Surrogate-model predictions for possibly hypothetical materials (not calculations)

* monoclinic AcMgGaSiN4 in Pm: ML-DFT-r2SCAN ε_inf 5.5
* P-6m2 ZrTe(10-10) on top of I4/mcm BaTe2(100): ML-r²SCAN+rVV10 (remark: this method failed a lab check) work of separation (WoS) 0.4 J/m^2
* P-6m2 WN(10-10) on top of Fm-3m LiF(100): ML-r²SCAN+rVV10 (remark: this method failed a lab check) work of separation (WoS) 0.5 J/m^2
* InxGa1−xP (x = 0.5625)/In0.25Al0.125Ga0.625As heterojunction, pseudomorphic on GaAs(001): ML-HSE06 with spin–orbit coupling (remark: this method failed a lab check) band offset VBM(In0.5625Ga0.4375P) − VBM(In0.25Al0.125Ga0.625As) -0.5 eV
* orthorhombic AuCu2Zn8 in Immm: ML-DFT-r2SCAN Drude plasma energy ħΩ_p 7.2 eV
* fcc Mo, isolated Ir impurity: ML-DFT-r2SCAN solution enthalpy referenced to the pure solute element 0.1 eV
* orthorhombic Dy3NS3 in Pna2_1, (031) slab, from the bulk band edges: ML-DFT-HSE06 (remark: 4f levels left out) ionisation energy 5.8 eV
* triclinic C9H15BN8 in P-1, S-on-N substitution (S_N): ML-DFT-HSE06 (remark: further charges may be stable) trap level Et − Ev (+1/0) 2.8 eV
* Nb4SiC2S in P-6m2, (11-22) surface: ML-DFT-r2SCAN γ_surf 1.8 J/m^2
* hexagonal PrRhIr in P-62m: ML-DFT-r2SCAN resistivity ρ at 300 K 42 μΩ cm
* R-3m GeSb2Te4(0001) on Pnma PbBr2(001): ML-r²SCAN+rVV10 with HSE06 band edges band offset VBM(GeSb2Te4) − VBM(PbBr2) 2.1 eV
* tetragonal Zn4O3S in I-42m, (101) slab: ML-DFT-r2SCAN ionisation energy 6.3 eV
* TiP on c-BN(001): ML-r²SCAN with HSE06 band edges (remark: this method failed a lab check) n-type barrier height 3.2 eV
* Cu3Zr deposited on amorphous Al2O3, with 2 O/nm² at the interface: ML-DFT-r2SCAN (remark: a learned potential made the glass) unrelaxed W_sep 2.7 J/m^2
* Sb on O-terminated diamond(110): ML-r²SCAN with HSE06 band edges (remark: this method failed a lab check) n-type barrier height 3.5 eV
* orthorhombic La4Te3SeO2 in Ibam: ML-r²SCAN+rVV10 effective mass (holes) 0.6 m₀
* β-(AlxGa1−x)2O3 (x = 0.375)/β-ScLuO3 heterojunction, pseudomorphic on β-Al0.5In0.25Ga1.25O3(−201): an ML model of a dielectric-dependent hybrid with spin–orbit coupling (remark: this method failed a lab check) band offset VBM(β-Al0.75Ga1.25O3) − VBM(β-ScLuO3) -0.6 eV
* monoclinic Tb2GaCu6Sb2Se9 in Cm: ML-r²SCAN+rVV10 compression modulus 63 GPa
* orthorhombic SrHfMgO4 in Pca2_1: ML-r²SCANh formation energy from the elements -3.4 eV atom⁻¹
* rhombohedral Sc9Po2B3S in R-3m: ML-DFT-r2SCAN resistivity ρ at 300 K 117 μΩ cm
* orthorhombic In2GaAs3 in Imm2: ML-r²SCAN+rVV10 effective mass (holes) 0.3 m₀
* orthorhombic Bi2O2(SeO3) in Aem2, P interstitial (P_i), at the allowed chemical potentials that minimize its formation energy: ML-r²SCAN+rVV10 with HSE06 band edges (remark: further charges may be stable) midgap formation energy 3.6 eV
* orthorhombic TlMoO2(AsO4) in Fddd: ML-DFT-r2SCAN estimated energy band gap 2.9 eV
* sphalerite ZnTe, Li-on-Zn substitution (Li_Zn): ML-r²SCAN+rVV10 with HSE06 band edges (remark: further charges may be stable) trap level Et − Ev (0/-1) 0.1 eV
* orthorhombic MgNiO2 in Cmcm, O hopping between interstitial positions, ion charge: -2, path: the easiest: ML-r²SCAN+U on a learned potential's paths migration energy barrier 0.9 eV
* monoclinic Ge2Sb2S5 in P2_1/c, (001) slab, from the bulk band edges: ML-DFT-HSE06 ionisation energy 5.8 eV
* monoclinic Tl2TiTa2WO11 in C2/c: ML-DFT-r2SCAN electron band mass 1.1 m₀
* monoclinic BaMgMoO5 in P2_1/c: ML-DFT-r2SCAN ε∞ (r2SCAN) 3.4
* α-In2Se3 monolayer (tetrahedral In down) contacted by Ir(100): ML-r²SCAN+rVV10 unrelaxed work of adhesion 2.9 J/m^2
* InAs/In0.0625Al0.25Ga0.6875N heterojunction, pseudomorphic on AlN(0001): ML-HSE06 with spin–orbit coupling (remark: this method failed a lab check) band offset VBM(InAs) − VBM(In0.0625Al0.25Ga0.6875N) 1.4 eV
* monoclinic Pb3Cr2F12 in P2_1/c: ML-DFT-r2SCAN electron band mass 8 m₀
* orthorhombic WAu2 in Immm: ML-DFT-PBEsol resistivity ρ at 300 K 13 μΩ cm